Estimates, from a fitted model

compound | ML-estimated bandgap [electronvolts]
TlSmS2 | 2.03
NdTl0.85Cu0.15Ag2S3 | 1.61
Cs2Sn0.99Se0.01Cl6 (space group Fm-3m) | 4.37
CaTi(PrO3)2 | 3.65
Mn2NbN3 | 1.39
EuLuNaTe3 | 1.73
Nd1.9Y0.1SeO2 | 3.51
Na2ZnGePt2Se8 | 1.42
Li3Fe0.95Rh0.05N2 | 1.35
In0.2Al1.8S3 | 3.50
Sr1.2Ca0.8BaMoO6 | 2.77
P0.03As0.97 | 0.69
Ba2SnSe2O2 | 2.13
Li2In2SnTe6 | 1.12
Ga0.9C0.1N | 3.44
GePbSe2 | 0.79